Output of a DFT surrogate for possibly hypothetical materials (not first-principles results)

We ran ML-r2SCANh on Mg2PtO4 (space group P4322) and found that its ε$_{∞}$ is 4.15.
We ran ML-HSE06 on Li$_{7}$NbO$_{6}$ (space group R3) and found that its ε$_{∞}$ is 3.23.
When Cr2In2SbPtS7 (space group C2/c) is calculated with ML-r2SCANh, the ε$_{∞}$ is 10.4.
When Li$_{3}$GeBO$_{5}$ (space group Pna2$_{1}$) is calculated with ML-r2SCAN, the ε$_{∞}$ is 2.80.
We ran ML-r2SCAN on AgZnGaSe$_{3}$ (space group C222$_{1}$) and found that its high-frequency dielectric constant ε$_{∞}$ (r2SCAN) is 7.30.
When NaCuAl2Te4 (space group I-4) is calculated with ML-r2SCAN, the high-frequency dielectric constant ε$_{∞}$ (r2SCAN) is 6.80.
When CdZn2S3 (space group Fdd2) is calculated with ML-r2SCAN, the ε$_{∞}$ is 5.48.
When RhMgCdInSe4 (space group I-4) is calculated with ML-r2SCAN, the high-frequency dielectric constant ε$_{∞}$ (r2SCAN) is 9.9.
When Sr$_{3}$NpMnCrO$_{8}$ (space group Amm2) is calculated with ML-HSE06, the ε$_{∞}$ is 4.51.
We ran ML-r2SCAN on Ga$_{5}$AgAs$_{2}$Se$_{11}$ (space group P-42m) and found that its ε$_{∞}$ is 8.1.
When AcI$_{2}$Br (space group Cmcm) is calculated with ML-HSE06, the ε$_{∞}$ is 4.14.
We ran ML-HSE06 on Sb$_{4}$Se$_{5}$H$_{2}$ (space group P2$_{1}$/c) and found that its ε$_{∞}$ is 10.0.